Estimated by a model fitted to DFT

{"compound": "bixbyite In2O3", "space_group": "Ia-3", "system": "Be on In's site next to N on O's site", "method": "ML-HSE06", "remark": "shallow levels aren't counted", "(+/2+) thermodynamic transition level above the valence band edge [eV]": 2.01}